Neural-network predictions for possibly hypothetical materials (not calculations):

Pb(111) on VSi-ended V3Si(001) (A15 structure) / ML-r2SCAN+rVV10 (remark: this method failed a lab check) / interfacial cleavage energy: 2.02 J m-2
Zr$_{3}$Si$_{2}$/AlGaAs$_{2}$ (001) / ML-r2SCAN meta-GGA / interface energy per unit area: 0.28 J m-2
trigonal CuSbNa in P$\bar{3}$m1, (0001) surface / ML-r2SCAN meta-GGA / electron work function: 2.58 eV
glassy B$_{12}$Co$_{13}$Fe$_{67}$Ti$_{8}$ / ML-r2SCAN meta-GGA (remark: a learned potential made the glass) / formation energy E$_{f}$: 0.03 eV atom⁻¹
tetragonal Cu$_{2}$ZnGeSe$_{4}$ in I$\bar{4}$2m, (103) surface, from the bulk band edges / ML-HSE06 hybrid DFT / ionization potential: 5.59 eV
amorphous Ga83As17 oxide / ML-r2SCAN+rVV10 (remark: a learned potential made the glass) / modulus of elasticity in tension: 103 GPa
YAgZnZr2 in I-4m2 / ML-r2SCAN meta-GGA / bulk modulus: 87 GPa
In3As4 in Cmcm / ML-r2SCAN+rVV10 / plasma frequency ω$_{p}$: 3.19 eV